Surrogate-model predictions

According to surrogate HSE06, the aluminum-beryllium pair (Al_Hf–Be_i) in ferroelectric orthorhombic hafnium dioxide (remark: shallow levels aren't counted) has an Ec − ε(−/+) of 1.36 eV. According to ML-HSE06, the beryllium-nitrogen pair (Be_Si–N_O) in low quartz (silicon dioxide) (remark: shallow levels aren't counted) has an Ec − ε(+/2+) of 6.73 eV. At the ML-estimated HSE06 level, W on Hf's site next to interstitial Mn in HfZrO4 (Pc) (an ordered alloy) (remark: shallow levels aren't counted) shows an Ec − ε(2+/3+) of 2.68 eV. According to surrogate HSE06, N on F's site next to Sc on Ca's site in CaF2 (Fm-3m) (remark: shallow levels aren't counted) has a donor ionization energy (0/+) of 6.51 eV. At the surrogate HSE06 level, the chlorine-tin pair (Cl_O–Sn_Cu) in cuprite dicopper oxide (remark: shallow levels aren't counted) shows an Ec − ε(0/2+) of 1.64 eV. At the ML-predicted HSE06 level, the carbon-yttrium pair (C_Zr–Y_Zr) in monoclinic zirconium oxide (remark: shallow levels aren't counted) shows an Ec − ε(5−/3−) of 0.24 eV. According to ML-predicted HSE06, the arsenic-fluorine pair (As_O–F_i) in beta-gallia (C2/m) (remark: shallow levels aren't counted) has an Ec − ε(−/0) of 1 eV. At the ML-estimated HSE06 level, C on N's site next to interstitial Na in wurtzite AlN (P63mc) (remark: shallow levels aren't counted) shows an Ec − ε(2+/4+) of 5.6 eV. According to ML-predicted HSE06, the boron-cobalt pair (B_In–Co_i) in indium(III) phosphide (remark: shallow levels aren't counted) has an Ec − ε(+/2+) of 0.97 eV. According to surrogate HSE06, the nitrogen-chromium pair (N_O–Cr_i) in tetragonal strontium titanium oxide (remark: shallow levels aren't counted) has an Ec − ε(−/0) of 0.16 eV. According to ML-HSE06, the calcium-manganese pair (Ca_Si–Mn_Si) in disilicon dinitride oxide (Cmc21) (remark: shallow levels aren't counted) has an Ec − ε(4−/3−) of 1.53 eV. According to estimated HSE06, the lanthanum-lanthanum pair (La_Ce–La_Ce) in cubic cerium(IV) oxide (remark: shallow levels aren't counted) has a donor ionization energy (0/+) of 3 eV. At the estimated HSE06 level, the silver-vacancy pair (Ag_Ga–Va_Ga) in gallium(III) arsenide (remark: shallow levels aren't counted) shows an Ec − ε(−/0) of 0.99 eV. At the estimated HSE06 level, Se on Si's site next to interstitial vanadium (V, which isn't a vacancy) in diamond cubic Si (Fd-3m) (remark: shallow levels aren't counted) shows a donor ionization energy (0/+) of 0.17 eV. At the estimated HSE06 level, the titanium-hydrogen pair (Ti_B–H_i) in c-boron arsenide (remark: shallow levels aren't counted) shows an Ec − ε(−/0) of 0.06 eV. At the estimated HSE06 level, the oxygen-antimony pair (O_C–Sb_Si) in 4H-silicon carbide (P63mc) (remark: shallow levels aren't counted) shows an Ec − ε(+/2+) of 2.22 eV. According to ML-estimated HSE06, the complex formed by an oxygen interstitial and a vanadium interstitial in IGZO (P2/m) (chemically ordered alloy) (remark: shallow levels aren't counted) has an Ec − ε(+/3+) of 1.61 eV. According to ML-estimated HSE06, the chlorine-germanium pair (Cl_C–Ge_C) in diamond (carbon) (remark: shallow levels aren't counted) has an Ec − ε(+/2+) of 3.26 eV. According to ML-predicted HSE06, the beryllium-manganese pair (Be_Sc–Mn_Sc) in cubic scandium(III) oxide (remark: shallow levels aren't counted) has an Ec − ε(2+/3+) of 5.35 eV.